Crystal; Space group; Theory; Density ρ [g/cc]
Zr6NbZn5 intermetallic; Cmmm; ML-DFT (r2SCAN); 7.16